Calculated results with some random noise added

approximate HSE06 hybrid DFT run on m-hafnium(IV) oxide, complex of an oxygen interstitial and an oxygen interstitial (remark: O_i–O_i(-4) may not be converged) finished: binding energy (positive if they attract) (Fermi level at mid-gap) = -0.24 eV